# ML estimates for possibly hypothetical materials

crystal	space group	functional	bulk over shear modulus
Au6PdMg	I4/mmm	ML-r2SCAN	5.07
SnInNi4Zr2	R-3m	ML-r2SCAN	2.80
Y2CoAu3V4	P-4m2	ML-r2SCAN	2.89
Sr2CoRuO6	C2/m	ML-r²SCAN+U	2.37
PtIr4	Ccce	ML-r2SCAN	1.87
Y3Rh9Sn3B2	P-62m	ML-r2SCAN	2.28
Hf4SbS	P-6m2	ML-r2SCAN	2.13
Ni3Sc2Si	P6_3/mmc	ML-r2SCAN	1.81
ordered Si1.2Ge0.8Se1.8S1.2	R3c	ML-r²SCAN+rVV10	1.69
MgIr6Sb2	P-62m	ML-r2SCAN	2.94
SrYAgTeSeS	P-1	ML-r²SCAN+rVV10	1.97
PdSn2S6	R3	ML-r²SCAN+rVV10	1.74
InNb6Sb	Amm2	ML-r2SCAN	2.62
Sn7Pt3	C2/m	ML-r2SCAN	2.86
RuLuB4	Pbam	ML-r2SCAN	1.256
Ba3Bi2ZnO9	P-3m1	ML-r2SCAN	1.94